Machine-learning estimates, not calculations

tetragonal Ir$_3$Si(001) grown on kesterite Cu$_2$ZnSnS$_4$(100) | estimated r²SCAN+rVV10 (remark: this method failed a lab check: work of separation) | work of separation 2.7 J/m²
cubic SrHg(100) grown on tetragonal Nd$_2$O$_2$Te(103) | estimated r²SCAN+rVV10 (remark: this method failed a lab check: work of separation) | work of separation 0.9 J/m²